compound	symmetry	case	functional	phononic thermal diffusivity [mm²/s]
triclinic La4Zr3O12	P-1, #2	at 300 kelvin	ML-r2SCAN	2.05
orthorhombic BeVS3	Cmc2_1, #36	at 300 kelvin	ML-r2SCAN+rVV10	8.2
Cd2As2Te	P2221	at 300 K	ML-r2SCAN	1.10
monoclinic CrNi4Mo3O16	C2/m, #12	at 300 kelvin	ML-r2SCAN+U	1.64
monoclinic TlVCl3	C2/c, #15	at 300 kelvin	ML-r2SCAN+U+rVV10	0.41
InGeTaO6	P42nm	at 300 K	ML-r2SCAN	4.6
Ca4CdTe5	R-3m	at 300 K	ML-r2SCAN+rVV10	1.62
trigonal MgI2	P-3m1, #164	at 300 kelvin	ML-r2SCAN+rVV10	2.21
triclinic Ga7AsGe8	P-1, #2	at 300 kelvin	ML-r2SCAN	9.2
triclinic La3TaO7	P-1, #2	at 300 kelvin	ML-r2SCAN	1.33
monoclinic BeSiHgB2S3	C2/c, #15	at 300 kelvin	ML-r2SCAN	4.3
tetragonal SrGa4Te7Se2	I4_1md, #109	at 300 kelvin	ML-r2SCAN+rVV10	0.382
CaMgAsF	P4/nmm	at 300 K	ML-r2SCAN	1.99
La3In5O12	Ia-3d	at 300 K	ML-r2SCAN	1.79
CrSnBaO6	P42nm	at 300 K	ML-r2SCAN+U	0.96
orthorhombic KLi2Sb	Pmmn, #59	at 300 kelvin	ML-r2SCAN	1.70
tetragonal Cs4K2CuIr2O8	P4_2/mnm, #136	at 300 kelvin	ML-r2SCAN	0.58
monoclinic LuInSb2O8	P2/m, #10	at 300 kelvin	ML-r2SCAN+rVV10	4.1
KDyO2	R-3m	at 300 K	ML-r2SCAN	3.86
trigonal BiHfSbO6	P-31c, #163	at 300 kelvin	ML-r2SCAN	1.22
orthorhombic Rb4Ac3YS8	Pbca, #61	at 300 kelvin	ML-r2SCAN+rVV10	1.55
hexagonal Ga7LaP8	P-6m2, #187	at 300 kelvin	ML-r2SCAN+rVV10	9.0
monoclinic AgCuTaO4	P2_1/c, #14	at 300 kelvin	ML-r2SCAN	0.85
orthorhombic Rb2BaCdSb2	Pmc2_1, #26	at 300 kelvin	ML-r2SCAN+rVV10	0.68